Estimated by a model fitted to DFT

{"compound": "HfO2", "space_group": "Pca21", "system": "Lu_Hf–Zr_Hf pair", "method": "estimated hybrid DFT (HSE06)", "association energy ((Lu_Hf-Zr_Hf)′ formed from Lu_Hf′ + Zr_Hf^{×}, positive means attraction) [eV]": 0}
{"compound": "C", "space_group": "Fd-3m", "system": "Sr on C's site next to interstitial Ni", "method": "ML-estimated hybrid DFT (HSE06)", "remark": "shallow levels aren't counted", "(0/+1) thermodynamic transition level above the valence band edge [eV]": 1.73}
{"compound": "SiC", "space_group": "F-43m", "system": "Va_Si-mediated La_Si diffusion, 3C, q = +3", "method": "ML-DFT (r2SCAN)", "migration barrier [eV]": 5.79}
{"compound": "Al", "space_group": "Fm-3m", "system": "Va_Al-mediated Li_Al diffusion, fcc", "method": "estimated DFT (r2SCAN)", "migration barrier [eV]": 0.76}